A fitted model's guesses for known or invented materials

When SrCu2As2 (I4/mmm) is calculated with ML-PBEsol, the intrinsic resistivity at 300 K is 41.6 μΩ-cm.
We ran ML-PBEsol + SOC on cubic AlSr (Pm-3m) and found that its intrinsic resistivity at 300 K is 28.9 μΩ-cm.
We ran ML-r2SCAN on CoPdGe (P4/nmm) and found that its intrinsic resistivity at 300 K is 23.9 μΩ-cm.
We ran ML-r2SCAN on hexagonal GaZr2N (P6_3/mmc) and found that its intrinsic resistivity at 300 K is 29.8 μΩ-cm.